Neither calculated nor measured, every value below is a machine-learned model's estimate of what the named method would find. Some random noise has been added.

If you need the segregation energy (best interface site versus semiconductor bulk, negative values favour pile-up) for N on the Ge sublattice at the CuSe2/Ge(111) interface (remark: an idealized interface), ML-predicted DFT-r2SCAN gives about -1.3 eV.
The ML-predicted DFT-r2SCAN segregation energy (energy change on moving the dopant from inside the semiconductor to its most stable interface site) for an extra Mo atom between lattice sites at the boundary between SiGe(110) and a film of TiSi2 (remark: an idealized interface) is about -1.7 eV.
In the case of one Mo atom adsorbed on the sheet captured by a vacant W site in 1L-WS2 (remark: all defects neutral), the binding energy from ML-predicted DFT-HSE06 is about 7.54 eV.
For an extra B atom between lattice sites where ZrGe2 meets Ge(001) (remark: an idealized interface), ML-predicted DFT-r2SCAN gives the interfacial dopant segregation energy as -3.09 eV.
At the ML-predicted DFT-HSE06 level, the association energy (neutral pair from neutral constituents, positive = bound) for the hydrogen interstitial adjacent to silicon-site chromium in zincblende SiGe (chemically ordered alloy) is 2.7 eV.
Applied to an In substitutional paired with an interstitial Cl atom in Si (silicon), ML-predicted DFT-HSE06 gives the Eb (neutral defects, positive = bound) as 1.0 eV.
The table lists the ML-predicted r²SCAN+rVV10 relaxed separation work for bixbyite-type Y2O3(110) covered first with Ti at 1.10 monolayer coverage and then with Pd(001) (remark: this method failed a lab check: a work of adhesion's change between two substrates) as about 3.0 J/m².
ML-predicted DFT-HSE06 predicts the complex binding energy (energy cost of separating the pair) for neutral pair from neutral constituents for the complex formed by the nitrogen interstitial and a carbon-for-strontium substitution in antiferrodistortive strontium titanium trioxide to be 5.26 eV.
Q: What is the ML-predicted r²SCAN+rVV10 relaxed interfacial work of separation for the NiAl(110)/WSi-terminated W5Si3-type W5Si3(110) interface after the addition of 3/4 ML of S (remark: this method has passed no lab check, and failed one on pairs that react)? A: about 2.20 J/m².
With ML-predicted DFT-HSE06, the association energy for neutral pair from neutral constituents (energy released on pairing) for the Li_{i}–Va_{N} complex in boron nitride (F-43m) is 3.5 eV.
